Approximate values from a learned model for possibly hypothetical materials

Ba3Fe3NbGe2O14 (P321), at a temperature of 300 K | ML-r2SCAN+U | ω at 90% κ_ph accumulation: 177 cm⁻¹